At the ML-r2SCAN meta-GGA level, cubic strontium hexafluorosilicate (SrSiF6) [#225] shows an E_f of -3.75 eV atom⁻¹.
At the ML-r2SCAN+rVV10 level, orthorhombic Mn2VS3 [#71] shows an E_f of -1.12 eV atom⁻¹.
According to ML-r2SCAN meta-GGA, orthorhombic CuZn2Ga [#59] has an E_f of -0.02 eV atom⁻¹.
At the ML-r2SCAN+rVV10 level, ScSbGeSe5 [P-1] shows an E_f of -0.78 eV atom⁻¹.
According to ML-r2SCAN meta-GGA, cubic CaScAuPt [#216] has an E_f of -0.93 eV atom⁻¹.
At the ML-r2SCAN meta-GGA level, tetragonal Mn4Al4Ga2Fe [#129] shows an E_f of -0.22 eV atom⁻¹.
According to ML-r2SCAN+rVV10, Ta2Ga5Te6Rh9 [Fm-3m] has an E_f of -0.46 eV atom⁻¹.
According to ML-r2SCAN meta-GGA, tetragonal Mn2Ru3Al6 [#139] has an E_f of -0.59 eV atom⁻¹.
At the ML-r2SCAN+rVV10 level, triclinic C28H28As2O8 [#2] shows an E_f of -0.25 eV atom⁻¹.
According to ML-r2SCAN meta-GGA, monoclinic La4NiSn2 [#11] has an E_f of -0.67 eV atom⁻¹.
At the ML-r2SCAN meta-GGA level, tetragonal Mg3CoCu2 [#123] shows an E_f of 0.01 eV atom⁻¹.
At the ML-r2SCAN+rVV10 level, orthorhombic C4H14F5N2Sc [#72] shows an E_f of -1.11 eV atom⁻¹.